ML estimates for materials that may not exist

BiCuO2 in P21/m, F on O's site, in the growth that favours it most / ML-r2SCAN+rVV10 with HSE06 band edges (remark: further charges may be stable) / formation energy at the VBM for charge state +1: -0.2 eV
tetragonal Ta2Rh2CoSb in #122 / ML-DFT (r2SCAN) / r²SCAN bandgap excluding SOC: 0.8 eV
CdScKF6 in P312 / ML-r2SCAN+SOC / r2SCAN Eg w/ SOC: 6.1 eV
trigonal BaNp2S6 in #164 / ML-DFT (r2SCAN) / density of states effective mass of holes: 3.5 mₑ
cubic Rb2UZrO6 in #225 / ML-DFT (r2SCAN) / mass-specific isochoric heat capacity at 298 K: 0.35 J g⁻¹ K⁻¹
C6H10ClN3 in C2/c / ML-r2SCAN+rVV10 shifted to the HSE06 gap / constringence: 26
Sc2ZnSi3 in I4/m / ML-DFT (r2SCAN) / dielectric loss factor ε″ at 633 nm wavelength: 22
Zr3Co2Zn3 in P-62m / ML-DFT (r2SCAN) / lowest-energy plasmon: 15 eV